F-43m LiZnN(110) on P63/mmc MoSe2(0001) / ML-r²SCAN+rVV10 with HSE06 band edges / valence offset (film less substrate): 0.61 eV
(011)-oriented Cs4MgBi2 surface (P2_1/c, no. 14) / ML-r²SCAN / ionization energy: 2.11 eV
monolayer MoS2 on Ta2Se / ML-r²SCAN+rVV10 / unrelaxed work of separation: 0.35 J/m²
Sr3Be2O5 (P2_1/c, no. 14) / ML-r²SCAN / shear modulus: 47.6 GPa
(210)-oriented MoRhP surface (Pnma, no. 62) / ML-r²SCAN / surface energy: 1.87 J/m2
La16Te8P8Se3O (P-42m, no. 111) / ML-r²SCAN and r²SCAN+rVV10 / static permittivity: 21.4
CdSnAsP (I2_12_12_1, no. 24), C_{Sn}, at the chemical potential limit most favorable to the defect / ML-r²SCAN with HSE06 band edges (remark: further charges may be stable) / formation energy with Fermi level in mid gap: 2.75 eV
Sc4RhMg3 (P4/mmm) / ML-r²SCAN / plasma frequency: 3.54 eV
(011)-oriented La5As4Se surface (Immm, no. 71) / ML-r²SCAN / surface energy: 0.89 J/m2
Nb6CSb2 (I4/mmm, no. 139) / ML-r²SCAN / predicted band gap: 0.00 eV
Cu2CdSiSe2S2 (C2), F on Se's site / ML-HSE (remark: further charges may be stable) / transition level above valence band (+1/0): 1.79 eV
LiAgAl2S4 (I-4), at 300 K / ML-r²SCAN / isotopically pure lattice thermal conductivity: 3.18 W/(m K)
In2AsP(110) with a Ti2Cu3 overlayer / ML-r²SCAN with HSE06 band edges (remark: this method failed a lab check) / electron barrier: -0.14 eV
amorphous Zn-In-W-O (cation ratio Zn:In:W = 50:27:23) / ML-r²SCAN with HSE06's shift (remark: a learned potential made the glass; this method failed a lab check) / predicted Tauc gap: 3.49 eV
SrIr4Ag (F-43m), (100) surface / ML-r²SCAN / work function: 4.03 eV
(111)-oriented TiMo3 surface (Fm-3m, no. 225) / ML-r²SCAN / surface energy: 3.08 J/m2